Calculated results with some random noise added

Crystal; Space group; System; Functional; Remark; Result
4H-SiC; -; substitutional B on the C site paired with F substituting for C at nearest-neighbour distance; approximate HSE06; -; association energy for B_C(-1) + F_C(+1) → B_C–F_C(0) 0.52 eV
beta-Ga2O3; C2/m; Ca_Ga-In_Ga pair; approximate HSE06; -; fixed-charge binding energy for Ca_Ga(0) + In_Ga(0) → Ca_Ga–In_Ga(0) 0.27 eV
alpha-Al2O3; -; O monovacancy and substitutional Ga on the Al site side by side; approximate HSE06; -; binding energy (positive if they attract) (Ga_Al(0) + v_O(+2) → Ga_Al–v_O(+2)) 0.2 eV
zinc-blende InP; F-43m; complex of Cd substituting for In and Mg at an In site; approximate HSE06; the host may rearrange around Cd_In–Mg_In(0); binding energy (positive if they attract) (Fermi level at the valence band's top) 0.35 eV
monoclinic HfO2; -; nearest-neighbour configuration of one F atom in place of a host O atom and Ca substituting for Hf; approximate HSE06; -; defect-pair binding energy for Ca_Hf(-2) + F_O(+1) → Ca_Hf–F_O(-1) 0.92 eV
MgO; Fm-3m; Sc on Mg's site next to Sc on Mg's site; approximate HSE06; -; association energy for Sc_Mg(0) + Sc_Mg(+1) → Sc_Mg–Sc_Mg(+1) 1.06 eV
beta-Si3N4; P63/m; complex of Hf at a Si site and a P atom occupying a Si site; approximate HSE06; -; binding energy for Hf_Si(0) + P_Si(-1) → Hf_Si–P_Si(-1) 1.16 eV
rhombohedral perovskite LaAlO3; -; V_O vacancy beside a F atom occupying an O site; approximate HSE06; -; binding energy (attraction positive) for F_O(+1) + v_O(0) → F_O–v_O(+1) -0.48 eV
bulk 2H-MoS2; -; Cl on S's site next to interstitial H; approximate HSE06; -; neutral-state association energy 0.97 eV
wurtzite AlN; P63mc; nearest-neighbor pair of Li substituting for Al and substitutional Li on the Al sublattice; approximate HSE06; Li_Al–Li_Al can rearrange into a lower defect; defect-pair binding energy for Li_Al(-2) + Li_Al(-1) → Li_Al–Li_Al(-3) -0.61 eV
cubic GaAs; -; Si on As's site next to a vacancy of As; approximate HSE06; v_As can rearrange into a lower defect; binding energy for all-neutral constituents 1.78 eV
germanium; -; nearest-neighbor pair of Sb at a Ge site and P substituting for Ge; approximate HSE06; -; pair binding energy (P_Ge(+1) + Sb_Ge(+1) + 2 e⁻ → P_Ge–Sb_Ge(0)) 0.14 eV
diamond; -; O on C's site next to P on C's site; approximate HSE06; -; binding energy in the neutral charge state 3.44 eV
hexagonal La2O3; -; nearest-neighbor pair of an oxygen vacancy and a vacancy on the oxygen site; approximate HSE06; -; E_B (neutral) -0.86 eV
bixbyite Y2O3; -; vacancy left by a missing O atom next to a single N atom replacing O; approximate HSE06; -; energy released by the reaction N_O(-1) + v_O(+1) → N_O–v_O(0) 0.63 eV
InGaZnO4; P2/m; Li in place of one Zn atom next to a missing Zn atom, an ordered alloy; approximate HSE06; "the host may rearrange around Li_Zn–v_Zn(0); the host may rearrange around v_Zn(+1); a lower state of v_Zn(+1) may be missing"; charge-conserving binding energy for Li_Zn(-1) + v_Zn(+1) → Li_Zn–v_Zn(0) 0.59 eV